Estimates, from a fitted model

For each compound: ML-estimated elastic stiffness c_11 [GPa]; ML-estimated highest phonon frequency [cm⁻¹]; ML-estimated total thermal conductivity [W m⁻¹ K⁻¹]
Cs2AgCeI6 is 27.0 146 0.374
Zr3.76Sn0.24 is 143 195 11.2
Sm4Gd2Ti2O13 is 263 732 1.58
Ge0.8Pt0.2 is 183 230 13.7
Ca(NaO)2 is 147 388 9.0
ordered SrI1.5Br0.5 is 40.3 132 0.78
HfK2Ni3Br12 is 32.2 275 0.74
Zr0.52Mo0.48 is 224 229 29.1
GaTe3 (Pm-3m) is 51 206 4.18
Au0.98Fe0.02 is 186 149 167
Lu1.94Yb0.06O3 is 249 637 8.3
AlCd is 93 208 117
SnGe2Mo5 is 365 322 10.9
Ti(WO4)2 is 151 1040 3.70
MnCl is 48.6 264 2.65
CoCl3 is 43.8 382 1.89
IrMnV0.9Pt0.1 is 294 288 11.2
Ni3.04Al0.88V0.048Ta0.032 is 232 337 20.4
Ga0.62Ta0.38 is 257 279 11.9
LaCu is 65 126 20.1
LuTi2B2C is 388 825 28.4
Ba2F6Mg is 119 487 2.43
Nb0.7Ni0.3PbO3 is 167 801 1.28
ZnAlNi2 is 181 313 90